Properties predicted by machine learning for materials that may not exist:

| Formula | Space group | Case | Method | Remark | Result |
|---|---|---|---|---|---|
| interface of GaSb with In0.5Al0.5As0.5625Sb0.4375, (001) orientation, at the in-plane lattice constant of In0.5625Al0.4375As | - | - | ML-HSE06 + spin-orbit coupling | this method failed a lab check | ΔE_c (In0.5Al0.5As0.5625Sb0.4375 relative to GaSb) -0.18 eV |
| Ca3V2Cu6Ru3O23 | Cmce | neutral Ca vacancy, Ca-rich | ML-r²SCAN | - | ΔE_f 8.93 eV |